A fitted model's guesses (not calculations)

With ML-r²SCAN with hybrid band edges, we obtain for a-Zr0.6Pr0.4O1.8 on a GaN substrate (remark: a learned potential made the glass; this method failed a lab check; 4f levels left out) an electron tunneling barrier of 1.53 eV.

With ML-r2SCAN meta-GGA, we obtain for the (010) surface of Cu2NiS3 [#44] a work function of 5.86 eV.

Calculations on a NiGe/F-terminated diamond (001) Schottky junction with ML-r²SCAN with HSE06 band edges (remark: this method failed a lab check) yield a Φ_Bn of 1.68 eV.

With ML-r2SCAN meta-GGA, we obtain for a-SiO2 with a Sr3Ca overlayer (remark: a learned potential made the glass) an unrelaxed W_sep of 3.17 J m-2.

Calculations on the (110) surface of Y2BC2 [#139] with ML-RPBE yield a DFT-RPBE adsorption energy E_ads of O of -1.30 eV.

With ML-r2SCAN meta-GGA, we obtain for CdSi2O5 [#63] a static k value of 7.9.

With ML-r2SCAN meta-GGA, we obtain for Zr3Ti3FeSb2 [#189] a K_0 of 118 GPa.

With an ML model of the study of a defect (r²SCAN, against HSE06's band edges), we obtain for Ta on Mo's site in MoO3 [P21/c] (remark: further charges may be stable) a ΔH_f of the defect at E_F = E_VBM + E_g/2 in its most favorable growth limit of 1.59 eV.

Calculations on a-MgTeLaON (17.1 at.% Mg, 14.2 at.% Te, 10.4 at.% La, 52.4 at.% O and 5.8 at.% N) with ML-HSE06 hybrid DFT (remark: a learned potential made the glass) yield an estimated bandgap with tail states of 3.71 eV.

With ML-r²SCAN+rVV10, we obtain for Dy6Ge16Si7 [Fm-3m] a formation enthalpy of -0.37 eV atom⁻¹.

With ML-HSE06 hybrid DFT, we obtain for Sr2Mn7CoO14 [P-1] an estimated bandgap energy of 2.13 eV.

Calculations on a Fe3Si (110) contact on Nd2S3 (101) with ML-r²SCAN+rVV10 with HSE06 band edges (remark: this method failed a lab check; 4f levels left out) yield a Φ_Bn of -0.07 eV.